- Y5In2Si (space group Pbam, no. 55): ML-r²SCAN bulk modulus B_0 59 GPa
- C8H10I2 (space group C2/c, no. 15): ML-r²SCAN bulk modulus B_0 9.0 GPa